Estimates, from a fitted model

# ML-estimated formation enthalpy [eV/atom]; ML-estimated Young's modulus [GPa]; ML-estimated Debye temperature θ_D [K]; ML-estimated volume per atom V₀ [Å³]; ML-estimated highest zone-centre phonon frequency [wavenumbers]
Tl6OsSe5 is -0.30 23 106 27.8 206
PrGdAl2O6 is -3.71 290 588 10.65 771
Al3Nb5 is -0.30 220 416 17.01 427
EuIn is -0.58 49 172 31.2 109
Ge4Sb2Te7 is -0.19 55 194 28.7 178
Al1.52Cu0.48Nb is -0.46 260 529 15.33 467
Ru0.75Co0.25S1.95 is -0.64 260 502 14.71 453
B3Rh is -0.20 330 685 8.44 950